Surrogate-model predictions

compound  theory  remark  result
β-W(110) on a Bi2Ru2O7(110) substrate  ML-predicted r2SCAN+rVV10  -  work of separation (WoS) 4.4 J/m²
TaON(100) on a Cu2CdGeTe4(110) substrate  ML-predicted r2SCAN+rVV10  -  work of separation (WoS) 0.6 J/m²
CrB(111) on an YAg(111) substrate  ML-predicted r2SCAN+rVV10  -  work of separation (WoS) 2.7 J/m²
TiN(001)/Ca-terminated orthorhombic perovskite-type CaSnO3(010)  ML-predicted r2SCAN+rVV10  this method failed a lab check: a work of adhesion's change between two substrates  interfacial cleavage energy 1.4 J/m²
HfN(100) on a Cs2O(10-14) substrate  ML-predicted r2SCAN+rVV10  this method failed a lab check: work of separation  work of separation (WoS) 1 J/m²
Hf2Ge(112) on a W5Si3(101) substrate  ML-predicted r2SCAN+rVV10  -  work of separation (WoS) 4.4 J/m²
LaCuO3(11-20) on an AlTi4N3(0001) substrate  ML-predicted r2SCAN+rVV10  -  work of separation (WoS) 7.3 J/m²
YB12(100) on a CaWO4(001) substrate  ML-predicted r2SCAN+rVV10  this method failed a lab check: work of separation  work of separation (WoS) 1.4 J/m²
cubic CsPbBr3(100) on a Pb2ZrTiO6(110) [perovskite (100)] substrate  ML-predicted r2SCAN+rVV10  -  work of separation (WoS) 1 J/m²
FePt(100) on a RhSi(111) substrate  ML-predicted r2SCAN+rVV10  -  work of separation (WoS) 3.7 J/m²
NbIr3(110) on a CuAlSe2(110) substrate  ML-predicted r2SCAN+rVV10  this method failed a lab check: work of separation  work of separation (WoS) 2.7 J/m²
NiSi2(111) on a hexagonal GaN(10-10) substrate  ML-predicted r2SCAN+rVV10  this method failed a lab check: work of separation  work of separation (WoS) 2.2 J/m²
Cmcm TaB(010) on P-3m1 Co2AlSi2(0001)  ML-predicted r2SCAN+rVV10  -  work of separation (WoS) 4.8 J/m²
TaAs(001) on a MgWO4(010) substrate  ML-predicted r2SCAN+rVV10  this method failed a lab check: work of separation  work of separation (WoS) 2.4 J/m²
Na2O(110) on a NdSF(001) substrate  ML-predicted r2SCAN+rVV10  -  work of separation (WoS) 0.8 J/m²
Nb2C(100) on a Pt2B(0001) substrate  ML-predicted r2SCAN+rVV10  -  work of separation (WoS) 3.8 J/m²